Calculated results with some random noise added

Q: What does approximate HSE06 give for a nearest-neighbor pair of a H_i interstitial and a N atom occupying an O site in bixbyite Y2O3 (remark: the host may rearrange around N_O–H_i(+5); N_O–H_i(+5) may not be converged)?
A: The reaction energy gain for N_O(+4) + H_i(+1) → N_O–H_i(+5) is -1.32 eV.

Task: estimate the approximate HSE06 result for Sc at a site normally held by Zr as a nearest neighbour of the F_i defect in baddeleyite (ZrO2) (remark: Sc_Zr–F_i(0) can rearrange into a lower defect; the host may rearrange around Sc_Zr–F_i(0); Sc_Zr–F_i can rearrange into a lower defect; the host may rearrange around F_i(0); F_i can rearrange into a lower defect).
Answer: binding energy with pair and constituents neutral 1.59 eV

Task: estimate the approximate HSE06 result for the Cu_Ga-In_Ga complex in zinc-blende GaAs.
Answer: fixed-charge binding energy (q = -1) 0.08 eV

Q: What does approximate HSE06 give for Ga on Hf's site next to interstitial H in Hf0.5Zr0.5O2 in hafnia's polar orthorhombic form, with Hf and Zr in alternate (001) planes?
A: The energy released by the reaction Ga_Hf(-1) + H_i(-1) → Ga_Hf–H_i(-2) is -0.28 eV.

Task: estimate the approximate HSE06 result for a complex of Si in place of one In atom and a vacancy on the In site in bixbyite In2O3 (remark: the host may rearrange around Si_In–v_In(+1)).
Answer: binding energy for Si_In(+1) + v_In(0) → Si_In–v_In(+1) 1.57 eV

Q: What does approximate HSE06 give for the nearest-neighbour configuration of a vacancy on the O sublattice and the Si_Ge substitutional defect in rutile GeO2?
A: The fixed-charge binding energy for Si_Ge(0) + v_O(+2) → Si_Ge–v_O(+2) is 0.36 eV.

Task: estimate the approximate HSE06 result for B at a site normally held by Al paired with the Zr_Al substitutional defect at nearest-neighbour distance in w-AlN.
Answer: binding energy of the -1 complex 1.01 eV

Task: estimate the approximate HSE06 result for the O_P-O_P pair in zinc-blende InP.
Answer: binding energy (positive if they attract) (between neutral defects) 1.29 eV

Task: estimate the approximate HSE06 result for Te on P's site next to Te on P's site in zinc-blende GaP.
Answer: equilibrium binding energy at the valence band's top -0.01 eV

Q: What does approximate HSE06 give for the Li_Mg-N_O complex in rock-salt MgO?
A: The Fermi-level-dependent binding energy at mid-gap is -0.55 eV.

Q: What does approximate HSE06 give for the B_Ge-S_Ge complex in diamond-cubic Ge (space group Fd-3m)?
A: The Fermi-level-dependent binding energy at the conduction band's bottom is 0.18 eV.

Q: What does approximate HSE06 give for P on C's site next to interstitial F in 4H-SiC (remark: P_C–F_i(+2) is lower with its parts further apart)?
A: The binding energy with the Fermi level at the valence band's top is -0.51 eV.

Task: estimate the approximate HSE06 result for substitutional Ca on the Ga site directly beside one Mn atom in place of a host Ga atom in wurtzite GaN.
Answer: neutral binding energy 1.01 eV

Q: What does approximate HSE06 give for a single Sn atom replacing Si in the first coordination shell of a single Si vacancy in α-quartz SiO2 (remark: Sn_Si–v_Si(0) may not be converged; Sn_Si–v_Si can rearrange into a lower defect)?
A: The binding energy (positive if they attract) (Sn_Si(0) + v_Si(0) → Sn_Si–v_Si(0)) is 1.31 eV.

Q: What does approximate HSE06 give for the Cl_O-F_O complex in α-Al2O3?
A: The E_B (neutral) is 2.3 eV.

Task: estimate the approximate HSE06 result for Mg replacing a B atom beside C at a B site in hexagonal BN.
Answer: binding energy of the pair in charge state +1 1.11 eV

Task: estimate the approximate HSE06 result for Lu replacing a Hf atom next to a Si atom occupying a Hf site in monoclinic HfO2 (space group P21/c).
Answer: binding energy for all-neutral constituents 0.88 eV

Q: What does approximate HSE06 give for a nearest-neighbor pair of a Zn_Ga substitution and an In_Ga substitution in β-Ga2O3?
A: The binding energy (positive if they attract) (In_Ga(0) + Zn_Ga(-1) → In_Ga–Zn_Ga(-1)) is -0.09 eV.

Q: What does approximate HSE06 give for a nearest-neighbor pair of oxygen in place of one carbon atom and an oxygen atom occupying a carbon site in diamond (C)?
A: The fixed-charge binding energy (q = -1) is 4.93 eV.

Q: What does approximate HSE06 give for the nearest-neighbour configuration of an empty In lattice site and the N-on-O substitution in crystalline InGaZnO4, with Ga and Zn ordered in rows?
A: The binding energy for N_O(0) + v_In(-3) → N_O–v_In(-3) is -0.42 eV.

Task: estimate the approximate HSE06 result for a nearest-neighbor pair of C in place of one N atom and C in place of one N atom in orthorhombic Si2N2O.
Answer: binding energy of the neutral pair 0.16 eV

Task: estimate the approximate HSE06 result for a complex of Al on the La site and F on the O site in hexagonal La2O3 (space group P-3m1).
Answer: pair binding energy (Al_La(0) + F_O(+1) → Al_La–F_O(+1)) 0.37 eV

Task: estimate the approximate HSE06 result for selenium replacing a silicon atom beside sulfur in place of one silicon atom in diamond cubic Si (space group Fd-3m).
Answer: binding energy for all-neutral constituents 2.37 eV

Q: What does approximate HSE06 give for a complex of P replacing a Si atom and Ti on the Si site in β-Si3N4?
A: The charge-conserving binding energy for P_Si(-1) + Ti_Si(-1) → P_Si–Ti_Si(-2) is 0.03 eV.